Estimates, from a fitted model

Columns: ML-estimated thermal conductivity [W/mK]; ML-estimated volume per atom [Å³]; ML-estimated linear thermal expansion coefficient [10⁻⁶/K]; ML-estimated formation enthalpy [eV/atom]; ML-estimated Young's modulus [gigapascals]
Cs2AgSnPSe5, 0.344 32.1 23.1 -0.68 23.4
Tl3NbSe4, 0.347 30.1 21.3 -0.58 22.1
LiY0.84Eu0.16F4, 3.87 12.09 12.1 -4.04 92
Li3Bi2Cl9, 0.55 24.3 29.5 -1.43 26.5
BaGa2SnO6, 3.22 13.83 7.8 -2.39 132
LaCoSeO, 2.55 18.15 13.2 -2.10 97
CdCuCl4, 1.20 23.4 20.1 -1.05 26.6
ordered As2Ge0.5Si0.5Sr, 2.11 25.4 12.9 -0.70 60
Al2Ag2SnS6, 0.72 22.3 9.2 -0.80 47.0
Cs2InSb2 (space group Pnma), 0.69 44.0 26.9 -0.51 18.1
Sn2Se3, 1.32 26.1 15.4 -0.44 36.7
K2BaP2O7 (space group C2/c), 1.35 15.59 24.0 -2.85 51
InAl2P3, 16.6 22.0 4.0 -0.61 108
Yb3.78Tm0.22Bi3 (space group I-43d), 0.92 31.2 15.6 -0.97 60
Zr7Ti3Ni3Sb3As4, 4.72 18.19 9.9 -0.94 180
Ca0.45Nd1.55CoO4, 2.27 12.56 11.3 -2.93 174